Estimates, from a fitted model

Each compound, then its ML-estimated static permittivity
BaNaNO3, 8
ZnPbF4 (zinc lead fluoride), 22
tetragonal TaAlSnO6 (tantalum aluminum tin oxide) [P4_2/mnm, tetragonal], 18
Na2Au4S3 (sodium gold sulfide), 11
Ca3LaRhO6 (calcium lanthanum rhodium oxide), 15
LiNiF3 (lithium nickel fluoride), 6.8
Ba2Ce0.0128Gd0.0032YNbO6.032, 43
monoclinic HTe2NCl2O4 [P2_1/c, monoclinic], 11
LiCeO2 (lithium cerium oxide), 20
Cu2Zr3O8 (copper zirconium oxide), 18
orthorhombic CoTeRuO6 [P2_12_12, orthorhombic], 14
Sr2MgC2O7, 8
Ir2O9SnSr3, 17
CuPtO2 (copper platinum oxide), 10
PbS2, 63
Dy2Pt2O7 (dysprosium platinum oxide), 13